# Surrogate-model predictions for known or invented materials

When Pm-3n W(100) on R3m MoS2(0001) is calculated with ML-r²SCAN+rVV10 with HSE06 band edges (remark: this method failed a lab check), the electron Schottky barrier is 0.63 eV.

We ran ML-r²SCAN with HSE06 band edges on O_i in HfSn3O8 [P-1, no. 2] (in the growth that favours it most) (remark: further charges may be stable) and found that its formation energy for EF in the middle of the band gap is 3.37 eV.